Surrogate-model predictions

| Crystal | Theory | Remark | Work of separation [J/m²] |
|---|---|---|---|
| RbSmS2(0001) on GaSb(111)A | ML-predicted r2SCAN+rVV10 | - | 0.3 |
| PtTe(0001) on ZrGeO4(001) | ML-predicted r2SCAN+rVV10 | this method failed a lab check: work of separation | 0.37 |
| WSi2(001) on LaSn3(111) | ML-predicted r2SCAN+rVV10 | - | 1.93 |
| Mo2N(001) on AuZn(110) | ML-predicted r2SCAN+rVV10 | - | 2.67 |
| TiGe2(001) on Pb(110) | ML-predicted r2SCAN+rVV10 | - | 1.27 |
| Th(110) on Ti5Se4(100) | ML-predicted r2SCAN+rVV10 | - | 1.94 |
| CoPt(101) on TiB(001) | ML-predicted r2SCAN+rVV10 | - | 4.12 |
| Pnma SrSnO3(010) on P-43m Cu3TaSe4(100) | ML-predicted r2SCAN+rVV10 | - | 0.95 |
| Fm-3m ZrO2(110) on Cmcm SnSe(111) | ML-predicted r2SCAN+rVV10 | - | 0.75 |
| Pm-3m HoMg(110) on P6/mmm BaAg5(10-10) | ML-predicted r2SCAN+rVV10 | - | 2.01 |
| Fm-3m Pt(100) on Fd-3m HfW2(111) | ML-predicted r2SCAN+rVV10 | - | 6.77 |
| NbAs(001) on ScTaO4(010) | ML-predicted r2SCAN+rVV10 | this method failed a lab check: work of separation | 2.4 |
| NiSi2(111) on Al4C3(0001) | ML-predicted r2SCAN+rVV10 | this method failed a lab check: work of separation | 0.98 |
| Pmmn Cu3Ge(001) on Fm-3m AgBr(111) | ML-predicted r2SCAN+rVV10 | this method failed a lab check: work of separation | 0.97 |
| Pm-3m TbZn(100) on Pm-3m ThTe(100) | ML-predicted r2SCAN+rVV10 | - | 2.51 |
| FePt(101) on CaMgC2O6(10-11) | ML-predicted r2SCAN+rVV10 | this method failed a lab check: work of separation | 0.52 |
| Pd3Sn(100) on KBr(100) | ML-predicted r2SCAN+rVV10 | this method failed a lab check: work of separation | 0.68 |
| Nd(0001) on GaP(111)B | ML-predicted r2SCAN+rVV10 | this method failed a lab check: work of separation | 2.76 |
| film of Os(0001) on PtSi(111) (MnP type) | ML-predicted r2SCAN+rVV10 | this method has passed no lab check, and failed one on pairs that react | 3.75 |
| Cmcm ZrSi(111) on I41/amd WB(001) | ML-predicted r2SCAN+rVV10 | - | 3.39 |
| film of La(001) on HfGeO4(112) (scheelite type) | ML-predicted r2SCAN+rVV10 | this method failed a lab check: a work of adhesion's change between two substrates | 2.82 |
| Cmm2 V2MoO8(010) on P63mc CdS(10-10) | ML-predicted r2SCAN+rVV10 | - | 0.76 |
| NiSi2(111) on Hf2Si(001) | ML-predicted r2SCAN+rVV10 | - | 3.76 |
| Mo3Te4(01-12) on TiO2(100) [P4_2/mnm] | ML-predicted r2SCAN+rVV10 | this method failed a lab check: work of separation | 0.16 |